Estimates, from a fitted model

# ML-estimated energy gap [electron volts]; ML-estimated Young's modulus [GPa]
Al0.15B0.85N, 5.87 431
Ge2Te2As2S3, 1.31 42.1
TbSeI, 2.78 34.6
Mg0.7Fe0.3Se (F-43m, #216), 2.12 61
RuSi0.57Ge0.43, 0.21 251
Mg1.6CrCd0.4AgTe4, 0.70 41.1
Ba0.9Sr0.1MgGe, 0.37 57
Co(ClO3)3, 4.49 32.2
Sm4AlSbS9, 2.22 77
SnS0.6Se1.4, 1.39 49.0
Ba5Ga4S7Te4, 2.18 48.6
Sn0.15Te0.35Pb0.65Se0.85, 0.45 42.2
AsN3O6, 3.64 22.3
TeHgCl7, 2.68 15.3
Ho2HfO5, 5.32 193
MnMoSb2O7, 2.29 64
ZnCd3S2F4, 3.26 73
CuI2 (R-3m, #166), 1.46 22.7
BaI2V2O11, 2.41 59
Cs1.8Rb0.2LiYI6, 4.04 16.7
Hg4CdAl2O8, 2.69 79
Cr0.1Ga2Fe1.9Bi2O9, 2.08 117
Na2Zn3(GeS4)2, 3.18 45.1
BrMgBi, 1.13 32.2